Predictions of a model fitted to DFT for known or invented materials.

ML-r²SCAN with spin–orbit coupling gives SrHfV2O8 in No. 164 a linear-in-k valence-band spin-splitting parameter of 0.0000 eV Å.

ML-r²SCAN with spin–orbit coupling gives C24H22Cl4O6 in No. 2 a linear-in-k valence-band spin-splitting parameter of 0.0000 eV Å.